Values estimated by a neural network for real and hypothetical materials (not first-principles results).

compound & symmetry & case & theory & lattice contribution to the thermal conductivity [W/mK] \\
\hline
Ba2CuO6U & P21/c & T = 300 K & ML-r2SCAN+U & 1.94 \\
Bi3S2ScTe4 & P63mc & T = 300 K & ML-r2SCAN+rVV10 & 1.20 \\
Hf3O12SnSr4 & P-1 & T = 300 K & ML-r2SCAN meta-GGA & 4.1 \\
Ba4O6Os & R-3c & T = 300 K & ML-r2SCAN meta-GGA & 2.62 \\
HfTiO4 & P21212 & at 300 K & ML-r2SCAN meta-GGA & 4.8 \\
In2BN15 & Pmma & at 300 K & ML-r2SCAN meta-GGA & 1.11 \\
ErScSe4O11 & P-1 & at 300 K & ML-r2SCAN meta-GGA & 1.78 \\
K2MgSe3SiTe & R3c & T = 300 K & ML-r2SCAN meta-GGA & 0.66 \\
AlCu4PS8Sn2 & P-42m & T = 300 K & ML-r2SCAN meta-GGA & 4.7 \\
AlAs4CuSi & I-4 & T = 300 K & ML-r2SCAN meta-GGA & 12.6 \\
CuF2 & Pbca & at 300 K & ML-r2SCAN meta-GGA & 4.7 \\
GaTlAs2 & P-4m2 & at 300 K & ML-r2SCAN meta-GGA & 8.1 \\